Machine-learning estimates, not calculations

The V_Zr defect and Ni at an interstitial site on neighbouring sites in monoclinic ZrO2 was studied in ML-predicted HSE06 (remark: shallow levels aren't counted), where its thermodynamic charge transition level (-3/-4) from the valence band equals 4.39 eV.
The first-neighbour pair formed by the F_O substitutional defect and the Cu interstitial in α-Al2O3 was studied in ML-predicted HSE06, where its binding energy evaluated at the conduction band's bottom equals 1.68 eV.
Within ML-predicted HSE06, N substituting for As directly beside the Mo-on-Ga substitution in CuAu-I ordered InGaAs2 (an ordered alloy) is found to have a binding energy (positive if they attract) (between neutral defects) of 0.31 eV.
Sn_i in the 0 charge state in MgO (Fm-3m) (rock-salt) was studied in ML-HSE06, where its migration barrier equals 0.56 eV.